Estimated by a model fitted to DFT

When the cubic SrMg(100)/hexagonal potassium arsenide (0001) interface is calculated with estimated r2SCAN+rVV10 (remark: this method failed a lab check: work of separation), the work of separation is 0.8 J/m².

When Pm-3m TbHg(100) on C2/m As2Te3(100) is calculated with estimated r2SCAN+rVV10 (remark: this method failed a lab check: work of separation), the work of separation is 2.79 J/m².

We ran estimated r2SCAN+rVV10 on the cubic PrMg₂(111)/cubic cesium hexachloroplumbate(IV) (100) interface (remark: this method failed a lab check: work of separation) and found that its work of separation is 0.95 J/m².

When Pm-3m RuAl(110) on R3m InSe(0001) is calculated with estimated r2SCAN+rVV10 (remark: this method failed a lab check: work of separation), the work of separation is 0.98 J/m².

We ran estimated r2SCAN+rVV10 on Sc-terminated scandium diboride (112̄1) covered by cadmium(0001) (remark: this method has passed no lab check, and failed one on pairs that react) and found that its work of separation is 1.55 J/m².

When Pm-3m HfRu(100) on Fm-3m Li3Sb(100) is calculated with estimated r2SCAN+rVV10 (remark: this method failed a lab check: work of separation), the work of separation is 2.39 J/m².

We ran estimated r2SCAN+rVV10 on molybdenum monocarbide (101̄0) covered by titanium(0001) (remark: this method has passed no lab check, and failed one on pairs that react) and found that its work of separation is 6.37 J/m².

When P42/mnm Ti2N(111) on R-3m RbHoO2(10-11) is calculated with estimated r2SCAN+rVV10 (remark: this method failed a lab check: work of separation), the work of separation is 0.91 J/m².

We ran estimated r2SCAN+rVV10 on Ru(0001) on CaSnO3(001) (orthorhombic perovskite structure) (remark: this method failed a lab check: a work of adhesion's change between two substrates) and found that its work of separation is 2.29 J/m².

We ran estimated r2SCAN+rVV10 on the monoclinic Pt₆Si₅(001)/monoclinic molybdenum ditelluride (001) interface and found that its work of separation is 1.31 J/m².

When the hexagonal Zr₅Al₃C(101̄1)/tetragonal lead titanate (210) interface is calculated with estimated r2SCAN+rVV10 (remark: this method failed a lab check: work of separation), the work of separation is 2.57 J/m².

We ran estimated r2SCAN+rVV10 on C2/m Nb2Se(001) on Cc Ga2S3(010) (remark: this method failed a lab check: work of separation) and found that its work of separation is 0.57 J/m².

When lithium gallate (100) covered by osmium(0001) is calculated with estimated r2SCAN+rVV10 (remark: this method failed a lab check: a work of adhesion's change between two substrates), the work of separation is 2.02 J/m².

We ran estimated r2SCAN+rVV10 on the cubic SrMg(110)/cubic vanadium nitride (100) interface and found that its work of separation is 1.4 J/m².

When the tetragonal molybdenum dioxide (100)/rhombohedral alumina(0001) interface is calculated with estimated r2SCAN+rVV10 (remark: this method failed a lab check: work of separation), the work of separation is 0.95 J/m².

We ran estimated r2SCAN+rVV10 on P6/mmm BaAg5(0001) on P-3m1 Ni2In3(0001) and found that its work of separation is 1.86 J/m².

We ran estimated r2SCAN+rVV10 on the monoclinic BaO₂H₂(001)/rhombohedral sodium lutetium sulfide (0001) interface and found that its work of separation is 0.96 J/m².

When the hexagonal tantalum disulfide (0001)/cubic copper tantalum telluride (110) interface is calculated with estimated r2SCAN+rVV10 (remark: this method failed a lab check: work of separation), the work of separation is 0.5 J/m².

We ran estimated r2SCAN+rVV10 on Pm-3n Mo3Ga(110) on P4/mbm Nb3Si2(110) and found that its work of separation is 5.28 J/m².

When the cubic TmAu(100)/hexagonal potassium arsenide (0001) interface is calculated with estimated r2SCAN+rVV10 (remark: this method failed a lab check: work of separation), the work of separation is 0.94 J/m².

We ran estimated r2SCAN+rVV10 on the hexagonal beryllium oxide (101̄0)/cubic sodium hydride (100) interface and found that its work of separation is 0.44 J/m².

We ran estimated r2SCAN+rVV10 on the tetragonal magnesium bismuthate (110)/rhombohedral silver indium oxide (011̄2) interface and found that its work of separation is 1.84 J/m².

We ran estimated r2SCAN+rVV10 on the cubic rhodium(100)/rhombohedral NaTlO₂(101̄4) interface (remark: this method failed a lab check: work of separation) and found that its work of separation is 1.92 J/m².

We ran estimated r2SCAN+rVV10 on the hexagonal thallium(0001)/tetragonal lanthanum copper oxyselenide (101) interface (remark: this method failed a lab check: work of separation) and found that its work of separation is 0.68 J/m².

We ran estimated r2SCAN+rVV10 on the cubic yttrium hexaboride (111)/rhombohedral Bi₂Te₂S(0001) interface (remark: this method failed a lab check: work of separation) and found that its work of separation is 0.33 J/m².

When the tetragonal yttrium disilicide (103)/hexagonal vanadium diboride (101̄2) interface is calculated with estimated r2SCAN+rVV10, the work of separation is 3.01 J/m².

When the cubic ruthenium aluminide (111)/tetragonal Ba₃In₂O₆(001) interface is calculated with estimated r2SCAN+rVV10 (remark: this method failed a lab check: work of separation), the work of separation is 1.74 J/m².

We ran estimated r2SCAN+rVV10 on the tetragonal zinc fluoride (110)/cubic silver molybdate (110) interface and found that its work of separation is 0.67 J/m².

We ran estimated r2SCAN+rVV10 on the trigonal germanium nitride (101̄0)/tetragonal lanthanum oxychloride (001) interface and found that its work of separation is 0.33 J/m².

When the cubic ScPd₃(110)/monoclinic copper germanium selenide (010) interface is calculated with estimated r2SCAN+rVV10 (remark: this method failed a lab check: work of separation), the work of separation is 2.3 J/m².

We ran estimated r2SCAN+rVV10 on Fm-3m Au(100) on F-43m ZnSe(100) (remark: this method failed a lab check: work of separation) and found that its work of separation is 1.06 J/m².

When the monoclinic HZO(001) [ferroelectric hafnia (100)]/rhombohedral barium hexafluorogermanate (101̄0) interface is calculated with estimated r2SCAN+rVV10, the work of separation is 0.59 J/m².